Estimated by a model fitted to DFT

With surrogate r2SCAN+rVV10, we obtain for the monoclinic NbTe2(20-1)/orthorhombic TiSi(210) interface a work of separation (WoS) of 0.79 J m⁻².

Calculations on P6/mmm CoSn(10-10) on Fd-3m YNi2(111) with surrogate r2SCAN+rVV10 yield a work of separation (WoS) of 3.24 J m⁻².

With surrogate r2SCAN+rVV10, we obtain for the bcc Na(110)/post-perovskite CaPtO3(110) interface (remark: this method failed a lab check: work of separation) a work of separation (WoS) of 2.67 J m⁻².

With surrogate r2SCAN+rVV10, we obtain for the hexagonal BaAgSb(10-10)/cubic CaS(100) interface a work of separation (WoS) of 0.46 J m⁻².

Calculations on the trigonal CaMg2As2(0001)/tetragonal WO3(001) interface with surrogate r2SCAN+rVV10 yield a work of separation (WoS) of 0.82 J m⁻².

With surrogate r2SCAN+rVV10, we obtain for P4/nmm AcOCl(001) on Fddd SrN6(001) a work of separation (WoS) of 0.5 J m⁻².

With surrogate r2SCAN+rVV10, we obtain for the cubic DyH2(111)/cubic AcH2(111) interface a work of separation (WoS) of 0.94 J m⁻².

With surrogate r2SCAN+rVV10, we obtain for Fm-3m CoSi2(110) on R-3m KErTe2(10-14) (remark: this method failed a lab check: work of separation) a work of separation (WoS) of 0.95 J m⁻².

Calculations on the hexagonal SrCuAs(10-10)/cubic InP(110) interface with surrogate r2SCAN+rVV10 yield a work of separation (WoS) of 1.03 J m⁻².

Calculations on the L21 Co2FeAl(110)/rhombohedral Y2C(10-14) interface with surrogate r2SCAN+rVV10 yield a work of separation (WoS) of 2.43 J m⁻².

With surrogate r2SCAN+rVV10, we obtain for the hexagonal InN(10-10)/orthorhombic Gd3GaO6(110) interface a work of separation (WoS) of 1.6 J m⁻².

Calculations on C2/m NbTe2(20-1) on P4/mbm Hf3Si2(110) with surrogate r2SCAN+rVV10 yield a work of separation (WoS) of 2.63 J m⁻².

Calculations on Pnnm OsSb2(010) on R-3m CdCl2(0001) with surrogate r2SCAN+rVV10 yield a work of separation (WoS) of 0.22 J m⁻².

Calculations on the orthorhombic LaRh(010)/orthorhombic LaAsTe(001) interface with surrogate r2SCAN+rVV10 (remark: this method failed a lab check: work of separation) yield a work of separation (WoS) of 1.3 J m⁻².

Calculations on the hexagonal YGa2(0001)/β-K2SO4(001) interface with surrogate r2SCAN+rVV10 (remark: this method failed a lab check: work of separation) yield a work of separation (WoS) of 0.65 J m⁻².

With surrogate r2SCAN+rVV10, we obtain for B-terminated ScB2(0001) (aluminium diboride structure) with a Ni(001) overlayer (remark: this method has passed no lab check, and failed one on pairs that react) an interfacial cleavage energy of 5.62 J m⁻².

Calculations on Fm-3m PtSn2(111) on Pm-3m ErMg(111) with surrogate r2SCAN+rVV10 yield a work of separation (WoS) of 2.57 J m⁻².

Calculations on the tetragonal CuAl2(110)/rhombohedral Cs2O(10-14) interface with surrogate r2SCAN+rVV10 (remark: this method failed a lab check: work of separation) yield a work of separation (WoS) of 1.31 J m⁻².

Calculations on P42/mnm IrO2(101) on P-3m1 SrMg2N2(10-11) with surrogate r2SCAN+rVV10 (remark: this method failed a lab check: work of separation) yield a work of separation (WoS) of 2.5 J m⁻².

With surrogate r2SCAN+rVV10, we obtain for the cubic SrMg(110)/orthorhombic SrSnO3(001) interface (remark: this method failed a lab check: work of separation) a work of separation (WoS) of 2.68 J m⁻².

With surrogate r2SCAN+rVV10, we obtain for the orthorhombic ScSi(001)/orthorhombic PdSi(101) interface a work of separation (WoS) of 2.27 J m⁻².

Calculations on the cubic La(111)/rhombohedral TiNb3O6(10-11) interface with surrogate r2SCAN+rVV10 (remark: this method failed a lab check: work of separation) yield a work of separation (WoS) of 2.04 J m⁻².

Calculations on the tetragonal MnO2(100)/hexagonal Si3N4(11-20) interface with surrogate r2SCAN+rVV10 yield a work of separation (WoS) of 2.43 J m⁻².

With surrogate r2SCAN+rVV10, we obtain for the cubic RuAl(110)/cubic CoSi(111) interface a work of separation (WoS) of 4.2 J m⁻².

Calculations on the cubic LaZn(100)/C15 YPt2(100) interface with surrogate r2SCAN+rVV10 yield a work of separation (WoS) of 3.09 J m⁻².

With surrogate r2SCAN+rVV10, we obtain for the bcc Nb(110)/orthorhombic BaB2Se6(001) interface (remark: this method failed a lab check: work of separation) a work of separation (WoS) of 2.69 J m⁻².

With surrogate r2SCAN+rVV10, we obtain for the B2 TiTc(110)/tetragonal Ta2Si(211) interface a work of separation (WoS) of 5.08 J m⁻².

With surrogate r2SCAN+rVV10, we obtain for the oP10-CrB4(101)/bcc W(111) interface a work of separation (WoS) of 4.58 J m⁻².

With surrogate r2SCAN+rVV10, we obtain for the palmierite-type Sr3V2O8(01-12)/orthorhombic TaVO5(100) interface a work of separation (WoS) of 0.24 J m⁻².

With surrogate r2SCAN+rVV10, we obtain for the α-MoB(001)/tetragonal Fe2B(001) interface a work of separation (WoS) of 6.18 J m⁻².

With surrogate r2SCAN+rVV10, we obtain for Fd-3m LaNi2(111) on Pnnm OsP2(010) (remark: this method failed a lab check: work of separation) a work of separation (WoS) of 2.93 J m⁻².

Calculations on the sulvanite-type Cu3VSe4(100)/kesterite Cu2ZnSnS4(001) interface with surrogate r2SCAN+rVV10 yield a work of separation (WoS) of 1.27 J m⁻².